Q: What does ML-r²SCAN give for Ni2RhAu (space group P4/mmm, No. 123)?
A: The bulk modulus B_0 is 198 GPa.

Q: What does ML-HSE06 give for Mg incorporated on the In sublattice in Ca3In2Si3O12 garnet (remark: further charges may be stable)?
A: The E(-/0) - E_VBM is 0.75 eV.

Task: estimate the ML-r²SCAN result for amorphous Zr51Zn40Si9 oxide (remark: a learned potential made the glass).
Answer: ε_s 18.3

Task: estimate the ML-HSE06 + spin-orbit coupling result for the ZnSe1−xTex (x = 0.6875)/In0.625Al0.125Ga0.25As interface, coherently strained to (001)-oriented AlAs0.8125Sb0.1875 (remark: this method failed a lab check).
Answer: valence-band edge of ZnSe0.3125Te0.6875 above that of In0.625Al0.125Ga0.25As -0.09 eV

Task: estimate the ML-r²SCAN result for Co–Zr–Fe–B metallic glass (90 at.% Co, 4 at.% Zr, 2 at.% Fe and 4 at.% B) (remark: a learned potential made the glass; the modulus is about 15% above a fully relaxed glass's).
Answer: E 154 GPa

Q: What does ML-r2SCAN+rVV10 give for NaB5N5(AsF6) (space group P1, No. 1)?
A: The estimated E_gap is 3.97 eV.

Task: estimate the ML-r²SCAN result for KSrBiF6 (space group P-6, No. 174).
Answer: m_e* 1.83 m₀

Q: What does ML-r2SCAN+rVV10 give for the WSi2(001)–Mg(0001) interface (remark: this method failed a lab check)?
A: The W_sep is 2.16 J/m^2.

Task: estimate the ML-r2SCAN+rVV10 result for C16H28Co2N2O22P4 (space group P-1, No. 2).
Answer: m_e* 8.5 m₀

Q: What does ML-r2SCAN with HSE06 band edges give for In on Sn's site in Ca2Sn (space group Pnma) (in the growth that favours it most) (remark: further charges may be stable)?
A: The defect formation energy E^f for a mid-gap Fermi level is 0.04 eV.

Q: What does an ML model of a learned potential give for amorphous Y45Si34Ta21 oxynitride with 32% N?
A: The density (d) is 5.32 g cm⁻³.

Task: estimate the ML-PBEsol+U result for Sn2H3Cl (space group P21/m).
Answer: ε_s 16.3

Task: estimate the ML-r²SCAN result for Ca8Ti3Si9Ir4 (space group Cmmm, No. 65).
Answer: bulk modulus B_0 82 GPa

Q: What does ML-r²SCAN give for a BiAlTaO6(11-20) slab (space group P312, No. 149)?
A: The electron work function is 6.45 eV.

Q: What does ML-r2SCAN+rVV10 give for trigonal HfSe2(0001) with a tetragonal TaTe4(100) overlayer (remark: this method failed a lab check)?
A: The W_sep is 0.24 J/m^2.

Q: What does ML-r²SCAN give for LaSc24Ga7N32 (space group P1, No. 1)?
A: The ε_s is 29.9.

Task: estimate the ML-HSE06 result for Ca16AlV15O48 (space group P-1, No. 2).
Answer: estimated E_gap 1.56 eV

Task: estimate the ML-r2SCAN+U+rVV10 result for BScSF4 (space group P4/n, No. 85).
Answer: bulk modulus B_0 57 GPa

Q: What does ML-r2SCAN+rVV10 give for Li2ScZrSb8O15N (space group C2)?
A: The effective mass of a hole (m*_h) is 3.24 m₀.

Task: estimate the ML-r2SCAN+rVV10 result for a-B-Sr-O-N (cation ratio B:Sr = 94:6, N/(N+O) = 0.19) (remark: a learned potential made the glass).
Answer: formation energy E_f -2.25 eV/atom

Q: What does ML-r²SCAN give for BiInTa2Se8 (space group P-1)?
A: The high-frequency relative permittivity is 11.5.

Task: estimate the ML-r2SCAN+rVV10 with HSE06 band edges result for an orthorhombic Fe3Al2Si4(001) contact to tetragonal PdS(110) (remark: this method failed a lab check).
Answer: n-type SBH -0.11 eV

Q: What does ML-r²SCAN give for SrTi2Pt2 (space group I4/mmm, No. 139)?
A: The bulk modulus B_0 is 109 GPa.

Q: What does ML-r²SCAN give for an In2ScIr3(0001) slab (space group P-3m1, No. 164)?
A: The specific surface energy is 1.56 J/m^2.